At the ML-r²SCAN level, Hf4Pd3Se in Im-3m shows a rigidity modulus of 29.9 GPa.

At the ML-r²SCAN+rVV10 level, YHo3S6 in P21/m shows a rigidity modulus of 40.3 GPa.

According to ML-r²SCAN, Sr3Al4Ge4 in C2/m has a rigidity modulus of 33.1 GPa.

According to ML-r²SCAN+U+rVV10, Ho2CrO5 in C2/c has a rigidity modulus of 56 GPa.